In place of calculations or measurements, all entries below give a machine-learned model's estimate of what the named method would yield. Some random noise has been added.

For a single S atom replacing Ge next to the N-on-Ge substitution in germanium, the pair dissociation energy (energy needed to split the neutral pair into isolated neutral defects) at the estimated HSE06 level of theory is 2.0 eV.
In estimated HSE06, the defect binding energy (pair and separate parts all uncharged, positive means bound) associated with the nearest-neighbour pair of Sb substituting for N and one C atom in place of a host Ga atom in wurtzite GaN is 1.92 eV.
We report the estimated r2SCAN segregation energy (negative when the best interface site is more stable than a site inside the semiconductor) for one Al atom in an interstitial position where amorphous Nb2O5 meets Si(001) (remark: an idealized interface; a learned potential made the glass) as -3.5 eV.
The estimated r2SCAN functional places the interfacial segregation energy (energy at the preferred interface site, taking the semiconductor interior as zero) for the Se_Si substitutional defect at the HfSi/SiGe(001) interface (remark: an idealized interface) at about -3.1 eV.
For the 1NN complex of one Co atom in place of a host Sn atom with Si occupying one O site in rutile SnO2, the association energy (energy released on pairing, with all species neutral) at the estimated HSE06 level of theory is 1.7 eV.
Estimated HSE06 | a defect pair in GeO2 (P42/mnm) with one Bi atom in place of a host O atom next to one Ga atom in place of a host Ge atom (remark: all defects neutral) | defect-pair binding energy | 2.79 eV
Within the estimated HSE06 approximation, the defect-pair binding energy for a pair of adjacent defects in BAs comprising an interstitial Na atom and a single C atom replacing As (remark: all defects neutral) takes the value 1.63 eV.
In the estimated r2SCAN description of an interface between ScNiSi (relaxed from COD 1523283) and Si(001) containing the Zn interstitial (remark: an idealized interface), the segregation energy (best interface site versus semiconductor bulk, negative values favour pile-up) is -1.5 eV.
As for the amorphous In0.8Nb0.2O1.7/Si(001) heterointerface hosting Ta at an interstitial site (remark: an idealized interface; a learned potential made the glass), the segregation energy (minimum dopant energy over interface sites minus its energy within the semiconductor) with estimated r2SCAN comes out at -2.6 eV.
[estimated r2SCAN+rVV10] The work of separation after relaxation for Tl(0001) on B-ended CuAl2-type W2B(001) with C at a dose of 8.9e14 cm^-2 between them (remark: this method has passed no lab check, and failed one on pairs that react) is about 1.0 J/m².
This section concerns Cu at a site normally held by Ge in the first coordination shell of N on the Ge sublattice in germanium, whose neutral binding energy (referenced to the two isolated neutral defects, positive if pairing is favoured) in estimated HSE06 is 1.2 eV.
The estimated r2SCAN+rVV10 prediction for the impurity-modified work of separation of a layer of Sb(0001) on a substrate of V-ended cubic perovskite-type SrVO3(001) with 9.8 atoms/nm² of O sandwiched between them (remark: this method has passed no lab check, and failed one on pairs that react) is 1.8 J/m².
We consider the first-neighbour pair formed by Zn at a site normally held by Mo and the Mo monovacancy in MoS2 (P63/mmc), for which the estimated HSE06 pair binding energy (neutral charge states, negative if unbound) is 0.1 eV.
The short answer is that the estimated HSE06 complex binding energy (sum of the two neutral formation energies minus that of the neutral pair) for a single Ru interstitial as a nearest neighbour of a single Pt interstitial in ZnTe is 1.5 eV.
For the separation energy per unit area (after relaxation, impurity kept on the side that minimizes the energy) of the Au(001)/scheelite-type CaWO4(001) junction incorporating an amount of Cl equivalent to 0.85 ML (remark: this method failed a lab check: a work of adhesion's change between two substrates), estimated r2SCAN+rVV10 yields 0.4 J/m².
Estimated HSE06 predicts the binding energy (cost of moving the two defects far apart, all species neutral) for Sr substituting for Si in the first coordination shell of the F-on-Si substitution in SiGe, ordered as zinc blende (the real alloy is random) to be 2.4 eV.
Next is substitutional Bi on the Si site in the interfacial region of Ti2In5 (relaxed from COD 7222709)/Si(111) (remark: an idealized interface), where estimated r2SCAN puts the segregation energy (negative when the best interface site is more stable than a site inside the semiconductor) at -1.7 eV.
